Within ML-LDA, the neutral O vacancy in rhombohedral Si5O(SbO4)6 (space group R-3, no. 148) (O-rich) is found to have an E_form of 2.75 eV.
Within ML-r2SCANh, MgSnAsP (space group Cc) (remark: without LO-TO splitting) is found to have a highest phonon wavenumber at q = 0 (without LO–TO splitting) of 351 cm^-1.
the TiOs/GaP(110) metal-semiconductor junction was studied in ML-r2SCAN, where its interfacial energy per unit area (γ_int) equals 1.07 J/m2.
Within ML-r2SCAN, Hf5MnSb3 (space group P63/mcm) is found to have an estimated band gap of 0.00 eV.
orthorhombic Mg6Mn3Ge2O16 (space group Pmn21, no. 31) was studied in ML-r2SCAN, with HSE06's ε∞, where its static relative permittivity equals 10.6.
the InSe(0001) [P63/mmc]/hexagonal MoSe2(0001) interface, lattice match 2 was studied in ML-r2SCAN+rVV10 with HSE06 band edges, where its band offset VBM(InSe) − VBM(MoSe2) equals -0.33 eV.
Within ML-r2SCAN+rVV10, monoclinic C12H20O2 (space group P21, no. 4) is found to have a static relative permittivity of 3.62.
Within ML-r2SCAN, orthorhombic strontium lanthanum hydride (Sr3LaH9) (space group Pmma, no. 51) is found to have a formation energy from the elements of -0.62 eV/atom.
Within ML-r2SCAN, trigonal Cs3LiGaCu2F13 (space group P-3, no. 147) is found to have a formation energy from the elements of -2.54 eV/atom.
an Al0.875In0.125N/Ga0.125Al0.875N heterostructure, coherently strained to (0001)-oriented Al0.1875Ga0.8125N was studied in ML-HSE06 + SOC (remark: this method failed a lab check), where its band offset CBM(Al0.875Ga0.125N) − CBM(In0.125Al0.875N) equals 0.53 eV.
Within ML-r2SCAN, cubic calcium rhenium oxide (CaReO3) (space group Pm-3m, no. 221) is found to have a CBM effective mass of 0.80 mₑ.
Within ML-HSE06 + SOC, a Ge0.53125Si0.46875/Ge0.25Si0.75 heterostructure, coherently strained to (001)-oriented Si (remark: this method failed a lab check) is found to have a band offset CBM(Si0.75Ge0.25) − CBM(Si0.46875Ge0.53125) of -0.11 eV.
Within ML-r2SCAN, a-SiO2/a-HfO2 (oxide layer: 50% Ge + 50% Tm) (remark: a learned potential made the glass; this method failed a lab check; the HfO2 is largely crystalline) is found to have a ΔV_T of -0.130 V.
Within ML-r2SCAN, Ba4OBr6 (space group P63mc) is found to have a m_h* of 9.7 mₑ.
a Mg0.8125Cd0.1875S/Cd0.125Mg0.875S0.875Te0.125 heterostructure, coherently strained to (001)-oriented In0.25Ga0.75As was studied in ML-HSE06 + SOC (remark: this method failed a lab check), where its band offset CBM(Cd0.125Mg0.875S0.875Te0.125) − CBM(Cd0.1875Mg0.8125S) equals 0.09 eV.
monoclinic yttrium magnesium ruthenium selenide (Y2MgRuSe6) (space group P21/c, no. 14) was studied in ML-r2SCAN and HSE06, where its static relative permittivity equals 20.3.
Within ML-HSE06, tetragonal K2TaSCl5 (space group I4mm, no. 107) is found to have an estimated band gap of 3.20 eV.
monoclinic intermetallic Pd5Cd2In5 (space group C2/m, no. 12) was studied in ML-r2SCAN, where its resistivity ρ at 300 K equals 10.2 micro-ohm cm.
Within ML-r2SCAN+rVV10, BaRaLi3CuTe6 (space group Pmm2) is found to have a shear modulus of 15.4 GPa.
Y3SbS6 (space group Cmc21) was studied in ML-HSE06, where its ε_inf equals 7.14.
A (0001)-oriented surface of hexagonal zinc molybdenum oxide (Zn3MoO5) (space group P63/mmc, no. 194) was studied in ML-RPBE, where its E_ad of C using RPBE equals 4.44 eV.
KNb(BO3)2 (space group P-3) was studied in ML-r2SCAN, where its shear modulus equals 31.0 GPa.
Within ML-HSE06, Sn6SiO8 (space group F-43m) is found to have an estimated band gap of 2.24 eV.
GaAs0.75Sb0.25/Hg0.0625Zn0.9375Se0.9375Te0.0625 on Zn0.5625Mg0.4375Se(001) was studied in ML-HSE06 + SOC (remark: this method failed a lab check), where its band offset VBM(GaAs0.75Sb0.25) − VBM(Hg0.0625Zn0.9375Se0.9375Te0.0625) equals 0.98 eV.